## GdTiBe2BiO7 (P21), calculated at 300 K
ML-DFT-r2SCAN results
isotopically pure lattice thermal conductivity: 2.55 W/m-K

## K2ZnSiTe4 (I-42m)
ML-DFT-r2SCAN results
mean κ_lat at 300 K with no phonon–isotope scattering (r2SCAN phonon BTE): 1.28 W/m-K

## Pb (100) contact to ML ZrSe3
ML-r²SCAN+rVV10 with HSE06 band edges results
remark: this method failed a lab check
Schottky barrier height for electrons: 0.41 eV

## Zr2Rh on Cd2SeTe(001)
ML-r²SCAN with HSE06 band edges results
remark: this method failed a lab check
Schottky barrier height for electrons: -0.11 eV

## Ga2AlB3 (P-1), neutral Ga vacancy, Ga-rich
ML-DFT-r2SCAN results
defect formation enthalpy ΔHf: 0.40 eV

## NiGeS3 (P1)
ML-r²SCAN+rVV10 results
hole effective mass mh*: 2.48 m_e

## Ca5Te3 (P4/nmm)
ML-r²SCAN+rVV10 results
estimated VBM–CBM gap: 0.00 eV

## Li2HgGeTe3S (Cm)
ML-r²SCAN and r²SCAN+rVV10 results
low-frequency dielectric constant: 12.5

## Hf2Ga/ZnSe (110) metal-semiconductor junction
ML-r²SCAN with HSE06 band edges results
remark: this method failed a lab check
Schottky barrier height for electrons: 0.55 eV

## crystalline HfTaC2/HfO2 interface
ML-DFT-r2SCAN results
remark: a learned potential made the glass
unrelaxed work of adhesion: 2.04 J/m^2

## Bi8Se7 (P-3m1)
ML-r²SCAN+rVV10 results
remark: without LO-TO splitting
highest phonon wavenumber at q = 0 (without LO–TO splitting): 172 1/cm

## (100) RhSnRuO6 surface (P42nm)
ML-DFT-r2SCAN results
r2SCAN-calculated hydrogen adsorption energy ΔE_H: -1.70 eV

## MgGaGe (P63/mmc), Ga and Ge on each other's sites, charge: 0
ML-DFT-r2SCAN results
antisite pair formation energy (nearby sites): 0.19 eV

## ZrAsTe (P4/nmm)
ML-r²SCAN+D4 results
bulk modulus K: 47.4 GPa

## glassy Sr0.52Si0.48O1.209N0.181
an ML model of a learned potential results
density: 3.69 g/cm³

## ordered Ba3As0.5P1.5 (P21/c)
ML-r²SCAN+rVV10 results
modulus of rigidity (G): 9.3 GPa

## cubic RbCl (110)/hexagonal GaN (10-10) heterointerface
ML-r²SCAN+rVV10 with HSE06 band edges results
valence band offset ΔEv (positive if lower in GaN): -2.21 eV

## glassy Ge17Si83
ML-r²SCAN+D3 results
remark: a learned potential made the glass
formation energy per atom (ΔEf): -0.49 eV/atom

## Ba2Ac2O5 (P-1)
ML-DFT-r2SCAN results
electron effective mass: 0.57 m_e

## (111) PaRu3C surface (Pm-3m)
an ML model of the study of adsorption in HSE06+D4 (starting from r²SCAN's structures) results
H* adsorption energy ΔE_ads (hybrid DFT, HSE06+D4): -1.16 eV

## Ti8Ga4PdN5 (P-3m1)
ML-DFT-r2SCAN results
bulk modulus K: 179 GPa

## glassy 67.5HfO2-17.9Y2O3-14.6Al2O3 (mol%)
ML-r²SCAN with HSE06's shift results
remark: a learned potential made the glass; this method failed a lab check
estimated Tauc gap: 5.61 eV

## (11-1) AsTe2 surface (C2), from the bulk band edges
ML-DFT-HSE06 results
VBM depth below vacuum: 5.05 eV

## AlAsP (6.25% P)/AlAsP (12.5% P) on Ge(110)
ML-HSE06 + spin-orbit coupling results
remark: this method failed a lab check
conduction band offset ΔEc (positive if lower in AlAs0.9375P0.0625): -0.02 eV

## Li12MnO7 (R-3m)
ML-r²SCAN+U results
modulus of rigidity (G): 70 GPa

## Rb2BaF4 (I41/amd)
ML-DFT-HSE06 results
estimated VBM–CBM gap: 7.58 eV

## W3B4 (Immm)
ML-DFT-r2SCAN results
average linear thermal expansion coefficient at 300 K: 6.0 10⁻⁶/K

## amorphous C64Zr36 oxynitride with 30% N
ML-r²SCAN+rVV10 results
remark: a learned potential made the glass
elastic modulus: 91 GPa

## Mg5Sn4 (Pnma), (121) surface
ML-DFT-PBEsol results
WF: 3.99 eV

## YCrB4 (Pbam)
ML-DFT-HSE06 results
estimated VBM–CBM gap: 0.32 eV

## CaGdGa (Pnma)
ML-DFT-r2SCAN results
bulk modulus K: 42.0 GPa

## Mg3Sc4O9 (R3)
ML-DFT-r2SCAN results
hole effective mass mh*: 3.9 m_e